Estimates for ideal, clean interfaces

## Rh (111) (Fm-3m) deposited on Sr2Si (010) (Pnma)
surrogate r2SCAN+rVV10 results
remark: this method failed a lab check: work of separation
work of separation (WoS): 3.09 J/m2

## Im-3m Ta(111) on R-3m RbLuS2(0001)
surrogate r2SCAN+rVV10 results
remark: this method failed a lab check: work of separation
work of separation (WoS): 0.33 J/m2

## P4132 Ta3Al2C(110) on Pm-3m LaCd(110)
surrogate r2SCAN+rVV10 results
work of separation (WoS): 2.81 J/m2

## PdGe (011) (Pnma) deposited on SnSb2Te4 (0001) (R-3m)
surrogate r2SCAN+rVV10 results
remark: this method failed a lab check: work of separation
work of separation (WoS): 0.59 J/m2

## V6C5 (0001) (P3_112) deposited on Rb2Te (111) (Fm-3m)
surrogate r2SCAN+rVV10 results
remark: this method failed a lab check: work of separation
work of separation (WoS): 0.44 J/m2

## ZrGe2 (021) (Cmcm) deposited on PdHg (110) (P4/mmm)
surrogate r2SCAN+rVV10 results
work of separation (WoS): 1.87 J/m2

## Ca (111) on top of CrB-type TaB (111)
surrogate r2SCAN+rVV10 results
remark: this method has passed no lab check, and failed one on pairs that react
interfacial cleavage energy: 2.41 J/m2

## VH2 (111) (Fm-3m) deposited on SrCl2 (111) (Fm-3m)
surrogate r2SCAN+rVV10 results
remark: this method failed a lab check: work of separation
work of separation (WoS): 0.29 J/m2

## SrF2 (111) (Fm-3m) deposited on HfGeTe4 (010) (Cmc2_1)
surrogate r2SCAN+rVV10 results
work of separation (WoS): 0.17 J/m2

## Pt(001) on Ti-ended Ti2AlN(0001) (211 MAX structure)
surrogate r2SCAN+rVV10 results
remark: this method has passed no lab check, and failed one on pairs that react
interfacial cleavage energy: 6.66 J/m2

## R32 Ni3S2(10-11) on C2/m Sr2Ru3O10(10-1)
surrogate r2SCAN+rVV10 results
work of separation (WoS): 1.48 J/m2

## YSe (100) (Fm-3m) deposited on NbIr (101) (P4/mmm)
surrogate r2SCAN+rVV10 results
work of separation (WoS): 2.04 J/m2

## PdGa (100) (P2_13) deposited on SrTiO3 (100) (Pm-3m)
surrogate r2SCAN+rVV10 results
remark: this method failed a lab check: work of separation
work of separation (WoS): 1.01 J/m2

## AgMg (110) on top of C49-type HfSi2 (101)
surrogate r2SCAN+rVV10 results
remark: this method has passed no lab check, and failed one on pairs that react
interfacial cleavage energy: 2.02 J/m2

## InBi (001) (P4/nmm) deposited on NbPd3 (001) (I4/mmm)
surrogate r2SCAN+rVV10 results
work of separation (WoS): 2.27 J/m2

## ErSb (100) (Fm-3m) deposited on YH2 (111) (Fm-3m)
surrogate r2SCAN+rVV10 results
work of separation (WoS): 1.35 J/m2

## F-43m NiMnSb(110) on P-43m Cu3NbSe4(110)
surrogate r2SCAN+rVV10 results
remark: this method failed a lab check: work of separation
work of separation (WoS): 1.29 J/m2

## Co2FeAl (100) (Fm-3m) deposited on FeCo (110) (Pm-3m)
surrogate r2SCAN+rVV10 results
work of separation (WoS): 4.4 J/m2

## TiGe2 (010) (Fddd) deposited on BaI2 (001) (Pnma)
surrogate r2SCAN+rVV10 results
remark: this method failed a lab check: work of separation
work of separation (WoS): 0.62 J/m2

## Pt3Sn (111) on top of rock salt-type SrO (110)
surrogate r2SCAN+rVV10 results
remark: this method failed a lab check: a work of adhesion's change between two substrates
interfacial cleavage energy: 1.61 J/m2

## As (0001) (R-3m) deposited on ScN (100) (Fm-3m)
surrogate r2SCAN+rVV10 results
remark: this method failed a lab check: work of separation
work of separation (WoS): 0.66 J/m2

## Fddd RuAl2(001) on R-3m TlBiTe2(0001)
surrogate r2SCAN+rVV10 results
work of separation (WoS): 0.86 J/m2

## SmRh (100) (Pm-3m) deposited on Rh (100) (Fm-3m)
surrogate r2SCAN+rVV10 results
work of separation (WoS): 4.6 J/m2

## AgScO2 (0001) (R-3m) deposited on SrMoO4 (001) (I4_1/a)
surrogate r2SCAN+rVV10 results
work of separation (WoS): 0.66 J/m2

## ThO2 (111) (Fm-3m) deposited on Cu2S (102) (P4_32_12)
surrogate r2SCAN+rVV10 results
work of separation (WoS): 0.89 J/m2

## Pmmn Cu3Al(021) on Fm-3m NaBr(100)
surrogate r2SCAN+rVV10 results
remark: this method failed a lab check: work of separation
work of separation (WoS): 0.52 J/m2

## TiH2 (112) (I4/mmm) deposited on Tm2O2S (01-11) (P-3m1)
surrogate r2SCAN+rVV10 results
remark: this method failed a lab check: work of separation
work of separation (WoS): 1.67 J/m2

## Fd-3m HfW2(110) on Fm-3m Ir2P(110)
surrogate r2SCAN+rVV10 results
work of separation (WoS): 5.72 J/m2

## I-42d AgInSe2(110) on Pmmn CrSBr(001)
surrogate r2SCAN+rVV10 results
work of separation (WoS): 0.17 J/m2

## BiInO3 (010) (Pna2_1) deposited on As2S3 (010) (P2_1/c)
surrogate r2SCAN+rVV10 results
work of separation (WoS): 0.54 J/m2

## Au (001) on top of GeO2 (110) (rutile type)
surrogate r2SCAN+rVV10 results
remark: this method failed a lab check: a work of adhesion's change between two substrates
interfacial cleavage energy: 0.76 J/m2

## P-62m TaN(10-10) on P63/mmc Mg(0001)
surrogate r2SCAN+rVV10 results
work of separation (WoS): 2.86 J/m2